Estimates for ideal, clean interfaces

Crystal & Functional & Remark & Interfacial work of separation [J/m^2] \\
\hline
hexagonal InGaO3(10-10) grown on rhombohedral NaYS2(0001) & surrogate r²SCAN+rVV10 & - & 0.67 \\
P4mm BaTiO3(100) on P4/nmm PbClF(001) & surrogate r²SCAN+rVV10 & - & 0.79 \\
Fm-3m Co(100) on I4/mcm Nb5Si3(110) & surrogate r²SCAN+rVV10 & - & 4.41 \\
P63/mmc Ti2AlC(0001) on Pm-3m PdCu3(111) & surrogate r²SCAN+rVV10 & - & 4.43 \\
La(111)/TiO2-terminated cubic perovskite-structured BaTiO3(001) interface & surrogate r²SCAN+rVV10 & this method failed a lab check: a work of adhesion's change between two substrates & 2.88 \\
tetragonal V3B2(100) grown on monoclinic TaSb2(20-1) & surrogate r²SCAN+rVV10 & - & 3.04 \\
cubic LaMg3(111) grown on tetragonal MoSi2(110) & surrogate r²SCAN+rVV10 & - & 2.42 \\
Al3Sc(111)/MoN-terminated δ-MoN-structured MoN(11−20) interface & surrogate r²SCAN+rVV10 & this method has passed no lab check, and failed one on pairs that react & 3.51 \\